Estimates, from a fitted model

Columns: ML-estimated formation enthalpy [eV atom⁻¹]; ML-estimated volume per atom V₀ [Å³ per atom]
Zr2Ge: -0.8 19.82
CaP3: -0.70 20.1
Ho2SbI6Br5: -1.2 39.5
PPt (#62): -0.56 15.66
Zr2SnSe6: -1.1 25.5
Mg2Nb: 0.02 20.0
CdSb3Cl3F26: -1.7 15.98
LiSb: -0.44 22.5
SbFe: -0.08 17.70
IrFeTi2: -0.62 14.09
F2Pd3 (I4/mmm): -0.76 13.67
Mg24Sc5: -0.05 23.3
LiNa2Sb11O19: -1.6 16.49
Ti2Ge: -0.65 16.18
WTeO5: -1.7 14.05
LiCsO: -1.6 20.0